Output of a DFT surrogate for real and hypothetical materials (not simulated directly):

ML-r2SCAN meta-GGA run on tungsten-niobium-nickel-molybdenum metallic glass (68 at.% W, 13 at.% Nb, 10 at.% Ni and 9 at.% Mo) (remark: a learned potential made the glass; the modulus is about 15% above a fully relaxed glass's) finished: Young's modulus = 196 GPa
ML-r2SCAN+rVV10 run on a-Ge21Si9.7Zr2.7O66.7 (remark: a learned potential made the glass) finished: Young's modulus = 52 GPa
ML-r2SCAN+rVV10 run on amorphous Ge14Hf10Ta58Se18 (remark: a learned potential made the glass) finished: Young's modulus = 123 GPa
ML-r2SCAN+rVV10 run on amorphous iron-silicon-hydrogen (41 at.% Fe, 26 at.% Si and 33 at.% H, mass density 2.401 g cm⁻³) (remark: a learned potential made the glass) finished: Young's modulus = 181 GPa
ML-r2SCAN+rVV10 run on a-In14.4Sn11.2Ge8.6Al1.8O64 (remark: a learned potential made the glass) finished: Young's modulus = 107 GPa
ML-r2SCAN meta-GGA run on iron-nickel-zirconium metallic glass (46 at.% Fe, 34 at.% Ni and 20 at.% Zr) (remark: a learned potential made the glass; the modulus is about 15% above a fully relaxed glass's) finished: Young's modulus = 120 GPa
ML-r2SCAN+rVV10 run on a-Sn24.5Mg13.2O62.3 (remark: a learned potential made the glass) finished: Young's modulus = 130 GPa
ML-r2SCAN+rVV10 run on a-B36.7Zn4.1O59.2 (remark: a learned potential made the glass) finished: Young's modulus = 38 GPa